Estimated by a model fitted to DFT

NiAl(110) on a W$_2$B(101) substrate by ML-r2SCAN+rVV10 (remark: this method has passed no lab check, and failed one on pairs that react) → work of separation 4.01 J/m²
Ca$_4$Al$_6$O$_{13}$(100) (I-43m) on top of PbSe(100) (Fm-3m) by ML-r2SCAN+rVV10 → work of separation 0.72 J/m²
AgLaOS(001) (P4/nmm) on top of PbZrO$_3$(001) (Pbam) by ML-r2SCAN+rVV10 → work of separation 1.27 J/m²
YbHg(111) (Pm-3m) on top of CoSi$_2$(111) (Fm-3m) by ML-r2SCAN+rVV10 → work of separation 2.26 J/m²
CoF$_2$(100) (P4$_2$/mnm) on top of Tm$_2$O$_2$S(0001) (P-3m1) by ML-r2SCAN+rVV10 → work of separation 1.01 J/m²
Ni(110) (Fm-3m) on top of Nb$_5$Si$_3$(110) (I4/mcm) by ML-r2SCAN+rVV10 → work of separation 4.47 J/m²
Fd-3m TiW(111) [bcc (111)] on I4/mmm In(101) by ML-r2SCAN+rVV10 → work of separation 2.87 J/m²
In(101) on a CdF$_2$(111) substrate by ML-r2SCAN+rVV10 (remark: this method failed a lab check: a work of adhesion's change between two substrates) → work of separation 0.57 J/m²
YB$_4$(001) (P4/mbm) on top of TaNi$_2$(001) (I4/mmm) by ML-r2SCAN+rVV10 → work of separation 3.99 J/m²
Os(0001) on Co-ended CoSi(111) (FeSi structure) by ML-r2SCAN+rVV10 (remark: this method has passed no lab check, and failed one on pairs that react) → work of separation 4.07 J/m²
VB(010) (Cmcm) on top of YSi(010) (Cmcm) by ML-r2SCAN+rVV10 → work of separation 2.67 J/m²
VN(100) (Fm-3m) on top of ZnAl$_2$Te$_4$(100) (I-4) by ML-r2SCAN+rVV10 (remark: this method failed a lab check: work of separation) → work of separation 0.38 J/m²
Pt$_2$Si(100) (I4/mmm) on top of MgH$_2$(100) (P4$_2$/mnm) by ML-r2SCAN+rVV10 (remark: this method failed a lab check: work of separation) → work of separation 1.75 J/m²
Fm-3m Ag(100) on I-42d MgGeP2(101) by ML-r2SCAN+rVV10 (remark: this method failed a lab check: work of separation) → work of separation 1.28 J/m²
I4/mmm MoSi2(101) on P63/mmc Sr(0001) by ML-r2SCAN+rVV10 → work of separation 2.14 J/m²
Pm-3m SmRh(110) on P63/mmc MoSe2(0001) by ML-r2SCAN+rVV10 (remark: this method failed a lab check: work of separation) → work of separation 1.1 J/m²